Properties predicted by machine learning (not calculations):

Calculations on SnP3O9 (Cc) with ML-r2SCAN yield an elastic shear modulus of 26 GPa.
With ML-r2SCAN, we obtain for Ac2O2Se (P3_1) an elastic shear modulus of 37 GPa.
With an ML model of a dielectric-dependent hybrid + SOC, we obtain for NaSbO3/LaGaO3 (substrate: SrTiO3(001)) (remark: this method failed a lab check) a valence band step from LaGaO3 to NaSbO3 of -0.7 eV.
With ML-r2SCAN, we obtain for Mo/Ga2AsSb(110) an interface energy per unit area of 1.2 J/m2.
Calculations on CsRbTeCl2H4 (P-1) with ML-r2SCAN yield a ΔHf of -0.9 eV per atom.
With ML-HSE06 + SOC, we obtain for InP/AlAs on InP0.75Sb0.25(001) (remark: this method failed a lab check) a valence band step from AlAs to InP of -0.1 eV.
Calculations on BaO2 (C2/c) with ML-r2SCAN (remark: without LO-TO splitting) yield a top zone-centre optical mode of 916 cm-1.
Calculations on a neutral Bi vacancy in Sr2BiN3 (P-1) (Bi-rich) with ML-r2SCAN yield a formation energy of 2.0 eV.
With ML-r2SCAN+U, we obtain for V3Se2Ta(PO4)6 (P1) a me* of 18 mₑ.
Calculations on H8C8N3 (P2_13) with ML-r2SCAN+rVV10 yield a mh* of 17 mₑ.
Calculations on a (11-20) slab of LaMg6Sc4 (P-6m2) with an ML model of the study of adsorption in HSE06 (starting from r2SCAN's structures) yield a ΔE_ads(OH) at the HSE06 level of -2.5 eV.
Calculations on a neutral vacancy on the vanadium sublattice (v_V) in V2Mn3Si (Cmmm) (V-rich) with ML-r2SCAN yield a formation energy of 2.4 eV.
Calculations on a (301) slab of Co2Si (Pnma) with ML-r2SCAN yield a vacuum work function of 4.8 eV.
Calculations on Ag-site Sr (SrAg) in Cs2Ag2Sn2TeSO4 (C2/m) with ML-HSE06 (remark: further charges may be stable) yield a donor level (+/0) above Ev of 1.6 eV.
Calculations on the In–Mg exchange defect in MgIr2In (Fm-3m) (charge: 0) with ML-r2SCAN yield an E_f (close antisite pair) of 0.5 eV.
Calculations on KCaEuCl6 (P-31m) with ML-r2SCAN+rVV10 yield an estimated band gap of 0.4 eV.
With ML-HSE06, we obtain for P-site Se (SeP) in PtP2 (Pa-3) (remark: further charges may be stable) a donor level (+/0) above Ev of 1.5 eV.
With ML-r2SCAN, quasi-harmonic to first order, we obtain for TmTi2N4 (Cmcm) a direction-averaged linear expansion coefficient αL(300 K) computed with the r2SCAN functional of 9 ×10⁻⁶ K⁻¹.
With ML-r2SCAN, we obtain for V4SN2P (P-6m2) an unscreened plasma frequency of 3.0 eV.
Calculations on Li2AgThCl8 (P-1) with ML-r2SCAN+rVV10 yield a me* of 9 mₑ.
Calculations on a (0001) slab of YAsSe3 (P-31c) with ML-r2SCAN+rVV10 yield a VBM depth below vacuum of 6.1 eV.
With ML-HSE06 + SOC, we obtain for In0.3125Ga0.6875As0.9375P0.0625/GaAs on ZnSe(001) (remark: this method failed a lab check) a conduction band step from In0.3125Ga0.6875As0.9375P0.0625 to GaAs of 0.3 eV.
Calculations on Mo on Zr's site in Sr2Zr3O8 (C2/m) with ML-HSE06 (remark: further charges may be stable) yield an acceptor level (0/-) above Ev of 4.4 eV.
Calculations on Te-site N (NTe) in Ba4In2Te2Se5 (P4/mbm) with ML-HSE06 (remark: further charges may be stable) yield an acceptor level (0/-) above Ev of 1.3 eV.
Calculations on Cs5ZnPoBi2Au (Amm2) with ML-r2SCAN+rVV10 yield a mean linear CTE at room temperature of 27 ×10⁻⁶ K⁻¹.
Calculations on Ba2CaWO6(001) deposited on TiN(100) with ML-r2SCAN+rVV10 (remark: this method failed a lab check) yield an interfacial work of separation of 1.9 J/m2.
With ML-r2SCAN, we obtain for a (110) slab of Sm2W2C3 (C2/m) a γ_surf of 2.0 J/m2.
With ML-r2SCAN, we obtain for HfTa4NiPtAu3 (P21/m) an estimated band gap of 0.0 eV.
With ML-r2SCAN+rVV10, we obtain for LiCl(100) deposited on InP(111)A, coincidence cell 2 (remark: this method failed a lab check) an interfacial work of separation of 0.4 J/m2.
With ML-r2SCAN, we obtain for a (112) slab of BaCaPF (P4/nmm) a VBM depth below vacuum of 3.1 eV.
With ML-r2SCAN, we obtain for ZrMg2Ga3 (Cmmm) a ΔHf of -0.4 eV per atom.
Calculations on Cl on S's site in Nd8Sn3PdS16 (I-42d) (in the growth that favours it most) with ML-r2SCAN+rVV10 with HSE06 band edges (remark: further charges may be stable) yield an energy of defect formation with the Fermi level at the gap centre of 0.5 eV.